Machine-learning estimates, not calculations

Formula	Method	Remark	Work of separation [J m⁻²]
Sn(100) (I4_1/amd)/ZnTe(110) (F-43m) interface	estimated r²SCAN+rVV10	this method failed a lab check: work of separation	0.4
Si(110) (Fd-3m)/LiC(011) (Immm) interface	estimated r²SCAN+rVV10	-	0.9
Li(110)/Y-terminated YB2(0001) interface	estimated r²SCAN+rVV10	this method has passed no lab check, and failed one on pairs that react	1.4
BaNb4O6(001) (P4/mmm)/AgBr(100) (Fm-3m) interface	estimated r²SCAN+rVV10	this method failed a lab check: work of separation	1
Pm-3m TmIn3(100) on P-3m1 Ni2In3(01-11)	estimated r²SCAN+rVV10	-	1.8
Cu(100) (Fm-3m)/LaAlO3(100) (Pm-3m) interface	estimated r²SCAN+rVV10	this method failed a lab check: work of separation	1.3
Fm-3m ScAs(100) on I4/mmm TiH2(101)	estimated r²SCAN+rVV10	-	1.4
TaS2(0001) (P6_3/mmc)/NbSb2(20-1) (C2/m) interface	estimated r²SCAN+rVV10	-	0.6
Sr2Ru3O10(100) (C2/m)/ScGe(010) (Cmcm) interface	estimated r²SCAN+rVV10	-	3.1
RuSb2(010) (Pnnm)/OsSb2(010) (Pnnm) interface	estimated r²SCAN+rVV10	-	3.1
Pm-3m LaZn(100) on Pnma PtGe(001)	estimated r²SCAN+rVV10	-	2.8
Pd(001)/B-terminated ReB2(0001) interface	estimated r²SCAN+rVV10	this method has passed no lab check, and failed one on pairs that react	3.4
Sb2Te2Se(0001) (R-3m)/ZnS(111)B (F-43m) interface	estimated r²SCAN+rVV10	-	0.4
BaAg5(11-21) (P6/mmm)/YNbO4(010) (C2/c) interface	estimated r²SCAN+rVV10	this method failed a lab check: work of separation	0.7
CaZnF4(112) (I4_1/a)/RbDyO2(10-14) (R-3m) interface	estimated r²SCAN+rVV10	-	0.9
Pt3Si(10-1) (C2/m)/YScO3(001) (Pnma) interface	estimated r²SCAN+rVV10	this method failed a lab check: work of separation	1.9
V2AlC(0001) (P6_3/mmc)/SmRh(110) (Pm-3m) interface	estimated r²SCAN+rVV10	-	3.7
YAg(110) (Pm-3m)/AlN(11-20) (P6_3mc) interface	estimated r²SCAN+rVV10	this method failed a lab check: work of separation	1.7
Ca3SnO(110) (Pm-3m)/CuGaTe2(110) (I-42d) interface	estimated r²SCAN+rVV10	-	1.2
YSb(100) (Fm-3m)/BaHCl(101) (P4/nmm) interface	estimated r²SCAN+rVV10	this method failed a lab check: work of separation	1
Ga(111) (Cmce)/Nb2C(011) (Pnma) interface	estimated r²SCAN+rVV10	-	2.8
NbSb2(001) (C2/m)/Pt2Ge(10-10) (P-62m) interface	estimated r²SCAN+rVV10	-	3.1
W2B(101) (I4/mcm)/KCl(100) (Fm-3m) interface	estimated r²SCAN+rVV10	this method failed a lab check: work of separation	0.5
F-43m CuI(100) on P63mc InN(11-20)	estimated r²SCAN+rVV10	-	1
Im-3m V(110) on Fd-3m Lu2Sn2O7(110)	estimated r²SCAN+rVV10	this method failed a lab check: work of separation	2.6
ZrTe3(001) (P2_1/m)/GdScO3(001) (Pnma) interface	estimated r²SCAN+rVV10	this method failed a lab check: work of separation	0.6
Pm-3m BaSnO3(100) on Pnma BaCl2(100)	estimated r²SCAN+rVV10	-	0.8
Fm-3m Pt(100) on Fddd Ag2SO4(011)	estimated r²SCAN+rVV10	this method failed a lab check: work of separation	1.3
Ni(111)/SrF2(110) interface	estimated r²SCAN+rVV10	this method failed a lab check: a work of adhesion's change between two substrates	0.5
CuAl(001) (C2/m)/In(101) (I4/mmm) interface	estimated r²SCAN+rVV10	-	2.1
Hf(0001) (P6_3/mmc)/TbZn(111) (Pm-3m) interface	estimated r²SCAN+rVV10	-	2.8
WC(10-10) (P-6m2)/ZnSnAs2(110) (I-42d) interface	estimated r²SCAN+rVV10	this method failed a lab check: work of separation	1.6